Estimated by a model fitted to DFT

Within ML-predicted HSE06, the nearest-neighbour pair of the V_O defect and one Na atom in an interstitial position in α-quartz SiO2 [P3221] is found to have an energy gain upon v_O(0) + Na_i(-1) → v_O–Na_i(-1) of 0.97 eV.

Within ML-predicted HSE06, As on Zr's site next to B on Hf's site in HfZrO4 [Pc] (an ordered alloy) is found to have an association energy for As_Zr(+1) + B_Hf(+1) → As_Zr–B_Hf(+2) of 0.68 eV.

Pd on Si's site next to interstitial C in silicon was studied in ML-predicted HSE06, where its binding energy for all-neutral constituents equals 1.6 eV.

Within estimated HSE06, La on C's site next to vanadium (V, which isn't a vacancy) on Si's site in 4H-SiC [P63mc] is found to have a binding energy for neutral defects (positive = bound) of 1.74 eV.

Within surrogate HSE06, Ba on Ca's site next to Zn on Ca's site in alpha-CaF2 is found to have a fixed-charge binding energy (q = +1) of 0.47 eV.

Within surrogate HSE06, a C_O substitution paired with substitutional Y on the Ga sublattice in β-Ga2O3 is found to have a binding energy of the complex formed via C_O(+1) + Y_Ga(0) → C_O–Y_Ga(+1) of 0.14 eV.

P at a site normally held by Sn adjacent to one P atom in place of a host Sn atom in rutile SnO2 [P42/mnm] was studied in estimated HSE06, where its binding energy (positive if they attract) (P_Sn(+1) + P_Sn(+1) → P_Sn–P_Sn(+2)) equals 0.32 eV.

Within ML-estimated HSE06, Mg substituting for Ge as a nearest neighbour of a single Ga atom replacing Ge in germanium is found to have a neutral-state association energy of -0.08 eV.